# ML estimates (not simulated directly)

* Cu$_{2}$(PO$_{4}$)F (C2/c): ML-r2SCAN meta-GGA energy separation between the two lowest conduction bands 0.03 eV
* Na$_{3}$AsS$_{4}$ (P$\bar{4}$3n): ML-r2SCAN meta-GGA energy separation between the two lowest conduction bands 1.47 eV